ML estimates.

According to ML-r2SCAN, CaIr₄MgSi₄ [#123] has an interband imaginary permittivity ε″ at 5 eV of 7.96. According to ML-r2SCAN, NbW₅Zn₄ [#123] has an interband imaginary permittivity ε″ at 5 eV of 14.3. According to ML-r2SCAN, Ir₅Mn₆Pd₃Si₃ [#139] has an interband imaginary permittivity ε″ at 5 eV of 8.26. According to ML-r2SCAN, Bi₂CFe₅Sb [#123] has an interband imaginary permittivity ε″ at 5 eV of 9.5.